# Learned estimates of DFT results (not first-principles results)

Compound & Theory & Unrelaxed work of separation [J/m²] \\
\hline
single-layer GaSe contacted by Mo(111) & ML-r²SCAN+rVV10 & 2.4 \\